Approximate values: calculated results with some random noise added.

What does approximate HSE06 give for the bulk-to-interface segregation energy ΔE_seg (Al0.5Ga0.5As bulk reference) of B in place of Al or Ga at the interface of Al0.5Ga0.5As on GaAs(001) (1.56×10¹⁴ per cm²)? about -0.03 eV.
The binding energy of the complex (positive = bound) for neutral defects for the Vac_O–Vac_Sn complex in rutile SnO2 (P4_2/mnm) (remark: v_O–v_Sn can rearrange into a lower defect; v_Sn(0) can rearrange into a lower defect; the host may rearrange around v_Sn(0); v_Sn can rearrange into a lower defect), according to approximate HSE06, is about 4.5 eV.
Approximate r2SCAN solute-vacancy binding energy (positive = attractive) for migration of the Sn_Ir–Vac_Ir pair in Ir: 0.42 eV.
The approximate r2SCAN data give the free energy of solute segregation to grain boundaries for Mn in hcp Co at 850 K as -0.6 eV.
